# A fitted model's guesses

ML-r²SCAN with HSE06 band edges predicts that the interface between ErPt2 and germanium(110) (remark: this method failed a lab check; 4f levels left out) has an electron barrier of 0.5 eV.